interface between Pd3B and diamond(111)
functional: ML-r2SCAN with HSE06 band edges
remark: this method failed a lab check
electron Schottky barrier: 4.24 eV